Machine-learning estimates, not calculations

{"formula": "theta-Al2O3", "case": "Li interstitial defect neighboring a Cl interstitial defect (Li_i–Cl_i)", "xc": "ML-estimated HSE06", "remark": "shallow levels aren't counted", "double donor level (+/2+) below E_c [eV]": 4.72}
{"formula": "diamond cubic Si", "sg": "Fd-3m", "case": "Mn interstitial defect neighboring a Cl interstitial defect (Mn_i–Cl_i)", "xc": "estimated HSE06", "remark": "shallow levels aren't counted", "donor level (0/+) below E_c [eV]": 0.39}
{"formula": "monoclinic HfO2", "sg": "P21/c", "case": "O interstitial neighboring the Hf vacancy (O_i–V_Hf)", "xc": "ML-predicted HSE06", "remark": "shallow levels aren't counted", "transition level (6-/4-) below E_c [eV]": 2.27}
{"formula": "2H-WSe2", "case": "H interstitial defect neighboring substitutional Mg on the W site (H_i–Mg_W)", "xc": "ML-predicted HSE06", "remark": "shallow levels aren't counted", "acceptor level (-/0) below E_c [eV]": 1.21}
{"formula": "wurtzite ZnO", "sg": "P63mc", "case": "Cu on Zn's site next to Ta on Zn's site", "xc": "surrogate HSE06", "remark": "shallow levels aren't counted", "double donor level (+/2+) below E_c [eV]": 0.39}
{"formula": "zincblende GaAs", "sg": "F-43m", "case": "substitutional F on the As site neighboring substitutional Be on the Ga site (F_As–Be_Ga)", "xc": "ML-predicted HSE06", "remark": "shallow levels aren't counted", "transition level (-/+) below E_c [eV]": 0.36}
{"formula": "C", "sg": "Fd-3m", "case": "substitutional Sb dopant neighboring a substitutional Sb dopant (Sb_C–Sb_C)", "xc": "ML-estimated HSE06", "remark": "shallow levels aren't counted", "transition level (0/2+) below E_c [eV]": 0.98}
{"formula": "zincblende CdTe", "sg": "F-43m", "case": "Cu interstitial defect neighboring substitutional Ga on the Te site (Cu_i–Ga_Te)", "xc": "ML-HSE06", "remark": "shallow levels aren't counted", "donor level (0/+) below E_c [eV]": 1.29}
{"formula": "MgO", "sg": "Fm-3m", "case": "Sc on Mg's site next to interstitial Co", "xc": "ML-HSE06", "remark": "shallow levels aren't counted", "acceptor level (-/0) below E_c [eV]": 0.04}
{"formula": "ceria (CeO2)", "sg": "Fm-3m", "case": "B on Ce's site next to Ge on Ce's site", "xc": "surrogate HSE06", "remark": "shallow levels aren't counted", "transition level (3-/-) below E_c [eV]": 0.41}
{"formula": "cuprite (Cu2O)", "case": "substitutional Sc on the Cu site neighboring substitutional N on the O site (Sc_Cu–N_O)", "xc": "ML-HSE06", "remark": "shallow levels aren't counted", "donor level (0/+) below E_c [eV]": 0.29}
{"formula": "wurtzite GaN", "sg": "P63mc", "case": "Sn on Ga's site next to interstitial N", "xc": "ML-HSE06", "remark": "shallow levels aren't counted", "double donor level (+/2+) below E_c [eV]": 2.05}